Machine-learning estimates, not calculations

- cubic Mo3Ge(100)/cubic Ni3Ge(110) stack: estimated r2SCAN+rVV10 W_sep 5.12 J m⁻²
- I4/mcm Hf2Si(001) on Pm-3m LuPd(110): estimated r2SCAN+rVV10 W_sep 3 J m⁻²
- interface between CuPd(110) and BaO-terminated BaZrO3(001) (cubic perovskite structure): estimated r2SCAN+rVV10 (remark: this method failed a lab check: a work of adhesion's change between two substrates) W_sep 1.04 J m⁻²
- P63/mmc PdTe(10-10) on Cmcm Zr3AlN(001): estimated r2SCAN+rVV10 W_sep 2.49 J m⁻²
- tetragonal TiSb2(101)/bcc Mo(100) stack: estimated r2SCAN+rVV10 W_sep 3.59 J m⁻²
- cubic NaCl(110)/cubic Cu3NbSe4(110) stack: estimated r2SCAN+rVV10 W_sep 0.6 J m⁻²
- Pm-3m VTc(111) on Pnma SrTa2O6(101): estimated r2SCAN+rVV10 (remark: this method failed a lab check: work of separation) W_sep 1.45 J m⁻²
- orthorhombic YGe(001)/hexagonal Sc5Ge3(10-10) stack: estimated r2SCAN+rVV10 W_sep 2.27 J m⁻²